Values estimated by a neural network for real and hypothetical materials (not calculations):

| Compound | Symmetry | System | Functional | Remark | Result |
|---|---|---|---|---|---|
| bcc Cr | - | dilute Fe impurity | ML-DFT (r2SCAN) | - | heat of solution from its element 0.59 eV |
| GaW deposited on HfO2, with 7 interfacial O atoms per nm² | - | - | ML-DFT (r2SCAN) | a learned potential made the glass; this method failed a lab check | effective work function 4.43 eV |
| Sn(VO4)Cl(110) | C2/c | - | ML-DFT (r2SCAN) | - | ionization potential 8.75 eV |
| P63/mmc Ti(0001) on P41212 TeO2(110) | - | - | ML-r2SCAN+rVV10 with HSE06 band edges | this method failed a lab check | electron barrier 1.58 eV |